At the ML-r²SCAN level, the neutral O vacancy in Ba3Hf2O7 (space group Ccce, #68) (O-rich limit) shows an E_f of 6.80 eV.

According to ML-r²SCAN+rVV10, Hf14H15ClN2OPd (space group P-1, #2) has a formation energy from the elements of -0.84 eV per atom.

At the ML-r²SCAN+rVV10 level, a (001) slab of C8H19ClGaN (space group P-1, #2) shows an ionization energy of 5.49 eV.

According to ML-r²SCAN, a (100) slab of ScFeNiGe2 (space group I-4m2, #119) has an electron work function of 4.39 eV.